Neural-network predictions

[ML-vdW-DF-cx] GeSb4Se7 [P-3m1]: predicted band gap = 0.1 eV
[ML-r2SCAN] CrTiTc6 [R-3m]: predicted band gap = 0.0 eV